Output of a DFT surrogate:

| compound | symmetry | system | theory | remark | result |
|---|---|---|---|---|---|
| Co$_{3}$TiB$_{2}$ | P2$_{1}$/m, No. 11 | - | ML-r2SCAN meta-GGA | - | E$_{form}$ -0.45 eV atom⁻¹ |
| Al$_{0.6875}$Ga$_{0.3125}$P$_{0.8125}$Sb$_{0.1875}$/Al$_{0.5}$Ga$_{0.5}$P, (001) orientation, at the in-plane lattice constant of GaP | - | - | ML-HSE06 + SOC | this method failed a lab check | conduction band discontinuity ΔE$_{c}$ (positive if higher in Al$_{0.5}$Ga$_{0.5}$P) 0.21 eV |
| copper zinc silicon selenide | Pmn2$_{1}$, No. 31 | Ni at the Zn position (Ni$_{Zn}$), in the growth that favours it most | ML-r2SCAN with HSE06 band edges | further charges may be stable | ΔH$_{f}$ (E$_{F}$ = E$_{VBM}$ + E$_{g}$/2) 0.41 eV |
| amorphous aluminum yttrium boron germanium oxide (Al$_{0.66}$Y$_{0.13}$B$_{0.12}$Ge$_{0.09}$O$_{1.545}$) | - | - | ML-r2SCAN+rVV10 | a learned potential made the glass | formation energy E$_{f}$ -3.07 eV atom⁻¹ |
| Se dissolved in Cu at 900 K | - | - | ML-r2SCAN meta-GGA | - | intergranular segregation free energy -0.78 eV |
| Au$_{3}$BiO$_{6}$ | R3m, No. 160 | Au vacancy migration, ion charge: 2, path: the easiest | ML-r2SCAN on a learned potential's paths | - | E$_{m}$ 1.35 eV |
| bilayer ZrTeS | - | - | ML-r2SCAN+rVV10 | this method failed a lab check | interfacial work of separation 0.283 J/m^2 |
| In$_{6}$SiSn$_{2}$Pd$_{3}$Se$_{18}$ | P-1, No. 2 | - | ML-r2SCAN meta-GGA | - | E$_{form}$ -0.55 eV atom⁻¹ |
| In$_{0.9375}$Ga$_{0.0625}$As/In$_{0.1875}$Al$_{0.8125}$As$_{0.4375}$Sb$_{0.5625}$, (001) orientation, at the in-plane lattice constant of InP | - | - | ML-HSE06 + SOC | this method failed a lab check | valence band discontinuity ΔE$_{v}$ (positive if higher in In$_{0.9375}$Ga$_{0.0625}$As) -0.07 eV |
| BaGeOF$_{4}$ | Pbcm, No. 57 | - | ML-r2SCAN meta-GGA | - | electronic contribution to the dielectric constant 2.55 |
| Ga$_{2}$Rh$_{2}$La | I4/mmm, No. 139 | - | ML-r2SCAN meta-GGA | - | room-temperature resistivity 22.1 micro-ohm cm |
| BP(110)/Zr$_{2}$Pd interface | - | - | ML-r2SCAN with HSE06 band edges | this method failed a lab check | Schottky barrier height for electrons 1.17 eV |
| Pb(001) in contact with La$_{2}$SiO$_{5}$(−101) | - | - | ML-r2SCAN+rVV10 with HSE06 band edges | - | Schottky barrier height for electrons 2.84 eV |
| amorphous gallium tin indium zinc oxide (Ga$_{0.35}$Sn$_{0.31}$In$_{0.22}$Zn$_{0.12}$O$_{1.595}$) | - | - | ML-r2SCAN meta-GGA | a learned potential made the glass | static k value 14.1 |
| Na$_{6}$O$_{5}$VI | F-43m, No. 216 | - | ML-r2SCAN meta-GGA | - | conduction-band effective mass 9.4 m_e |
| BeSiAsSb | I2$_{1}$2$_{1}$2$_{1}$, No. 24 | Sb vacancy (V$_{Sb}$) | ML-HSE06 hybrid DFT | further charges may be stable | acceptor ionization energy (0/-) 0.60 eV |
| Zn$_{9}$MgSi$_{3}$O$_{16}$ | P422, No. 89 | (Mg_Zn + Zn_Mg) defect complex, charge: 0 | ML-r2SCAN meta-GGA | - | formation energy of a close antisite pair -0.13 eV |
| Sc6ZnS2 | P-62m | - | ML-r2SCAN meta-GGA | - | average linear thermal expansivity at room temperature 12.3 ×10⁻⁶ K⁻¹ |
| LaC2 on Ga2AsSb(110) | - | - | ML-r2SCAN with HSE06 band edges | this method failed a lab check | Schottky barrier height for electrons 0.01 eV |
| Pd$_{2}$IrV(011) surface | Ama2, No. 40 | - | ML-r2SCAN meta-GGA | - | surface energy σ 2.10 J/m^2 |
| potassium difluorophosphate(211) surface | Pnma, No. 62 | - | ML-DFT (PBEsol) | - | surface energy σ 0.11 J/m^2 |
| Sn23.3Ga5.5Zr5.5O65.8 glass | - | - | ML-r2SCAN+rVV10 | a learned potential made the glass | mass density (ρ) 6.22 g/cm3 |
| Mg$_{4}$In$_{2}$O$_{8}$ | P-1, No. 2 | neutral O vacancy (V$_{O}$), O-rich | ML-r2SCAN meta-GGA | - | formation energy 1.22 eV |
| Bi5O7I | C2/m | (010) surface | an ML model of the study of adsorption in HSE06 (starting from r2SCAN's structures) | - | CO adsorption energy (HSE06) -0.08 eV |
| In$_{0.9375}$Ga$_{0.0625}$As$_{0.25}$P$_{0.75}$/AlSb, (001) orientation, at the in-plane lattice constant of InP | - | - | ML-HSE06 + SOC | this method failed a lab check | valence band discontinuity ΔE$_{v}$ (positive if higher in In$_{0.9375}$Ga$_{0.0625}$As$_{0.25}$P$_{0.75}$) -0.76 eV |
| V$_{4}$TiBe$_{5}$Cu$_{4}$Li$_{6}$Te$_{20}$ | I-4, No. 82 | - | ML-HSE06 hybrid DFT | - | predicted electronic band gap 0.95 eV |
| HgKF$_{3}$ | Pm-3m, No. 221 | K vacancy migration, ion charge: 1, path: the easiest | ML-r2SCAN on a learned potential's paths | - | E$_{m}$ 0.65 eV |
| NiAlO(AsO4) | Pnma | - | ML-HSE06 hybrid DFT | - | predicted electronic band gap 4.47 eV |
| NiAs on H-terminated diamond(111) | - | - | ML-r2SCAN with HSE06 band edges | this method failed a lab check | Schottky barrier height for electrons 4.84 eV |
| TiCrIn$_{2}$O$_{8}$ | Cmmm, No. 65 | - | ML-r2SCAN meta-GGA | - | hole effective mass m$_{p}$* 1.62 m_e |
| Co dissolved in Mo at 600 K | - | - | ML-r2SCAN meta-GGA | - | intergranular segregation free energy -1.05 eV |
| Ru(0001) in contact with YPO$_{4}$(100) | - | - | ML-r2SCAN+rVV10 with HSE06 band edges | - | Schottky barrier height for electrons 3.72 eV |